{"compound": "GeV2O7", "space_group": "Pa-3", "method": "ML-HSE06", "estimated least direct gap [eV]": 4.14}
{"compound": "rhombohedral Os₂Tl₂Pu₃Y₁₃O₃₆", "space_group": "R3̄m", "method": "ML-HSE06", "estimated least direct gap [eV]": 1.60}
{"compound": "tetragonal Ta₂TcO₆", "space_group": "P4₂/mnm", "method": "ML-r2SCAN", "estimated least direct gap [eV]": 0.51}
{"compound": "monoclinic Al₅Sb₃Te₃", "space_group": "Cm", "method": "ML-GW (G₀W₀@r2SCAN)", "estimated least direct gap [eV]": 2.10}